Estimates, from a fitted model

For each compound: ML-estimated highest phonon frequency [cm⁻¹]; ML-estimated rigidity modulus [GPa]
CoNiAs: 297 52
N2Mn(TeO4)2: 1201 19.1
As2Fe3H24N12S8: 2627 9.8
Nb3SnRu2: 256 88
ZnGeAs3Sb5: 225 24.8
Cs9Tl2Sb6Br29: 205 7.4
RbBa2BiO2: 413 18.3
Nb3Te5: 262 29.6
NaMnC2: 1210 50.1
TiSiS: 392 103
Re2P8O9: 1039 28.3
Na4SeO4: 732 22.4
GeAs0.94Cl0.06: 286 26.2
MnNiS3: 398 41.3
LiN6: 2308 12.4
Hf3Cu3Sn7O17: 738 38.8
NaCTaO: 817 98
CrPSe4: 486 17.6
CaMg2Si2F14: 760 36.8
CoTe3P: 448 17.6
Zn0.89Al0.11O: 645 46.8
Sr3Ta2CuO9: 850 69
Rb2Pr2Ti3O10 (I4/mmm): 836 63
Lu6NbO12: 782 78
AuSeF7: 752 5.6
Cr4SiS8: 515 43.8
Mg2BH4NO3F2: 3307 34.5
CaHfF6: 629 25.1
LaAlP: 391 42.1
MgSO3: 1070 38.8
Cs3Sc2Br9: 255 8.1
HfSiS4 (Cmc2_1): 576 24.3